* Sc4HfN5 [No. 175], neutral nitrogen monovacancy (V_N), N-rich regime: ML-r²SCAN ΔEf 4.36 eV
* Hg3MoO6 [No. 2], neutral mercury monovacancy (V_Hg), Hg-rich regime: ML-r²SCAN ΔEf 2.82 eV
* Ho4VRh5 [P4/mmm], neutral Rh vacancy, Rh-rich: ML-r²SCAN ΔEf 1.47 eV
* Tm2GaBaSe4 [No. 164], neutral selenium monovacancy (V_Se), Se-rich regime: ML-r²SCAN ΔEf 4.21 eV
* MgZn2In2B4N3 [No. 63], neutral zinc monovacancy (V_Zn), Zn-rich regime: ML-r²SCAN ΔEf 0.52 eV
* YNi2Ga [No. 62], neutral gallium monovacancy (V_Ga), Ga-rich regime: ML-r²SCAN ΔEf 2.52 eV
* LaAmI4 [No. 15], neutral iodine monovacancy (V_I), I-rich regime: ML-r²SCAN+rVV10 ΔEf 3.35 eV
* ZrCuGa [P63/mmc], neutral Zr vacancy, Zr-rich: ML-r²SCAN ΔEf 2.77 eV